Surrogate-model predictions

Task: estimate the ML-predicted HSE06 result for the Br_C-V_Si complex in 4H-SiC (remark: shallow levels aren't counted).
Answer: ε(+1/0) − E_V 1.65 eV

Q: What does ML-predicted HSE06 give for La substituting for Hf next to Sn substituting for Hf in ferroelectric orthorhombic HfO2 (remark: shallow levels aren't counted)?
A: The energy of the 0/-1 transition above the valence band top is 0.84 eV.

Task: estimate the surrogate HSE06 result for the In_Al-Zr_Al complex in wurtzite AlN (remark: shallow levels aren't counted).
Answer: transition level for 0/-1 relative to the VBM 5.05 eV

Q: What does ML-estimated HSE06 give for the 1NN complex of substitutional Zr on the O site with Ge occupying one Zr site in monoclinic ZrO2 (remark: shallow levels aren't counted)?
A: The transition level above valence band (+6/+4) is 1.74 eV.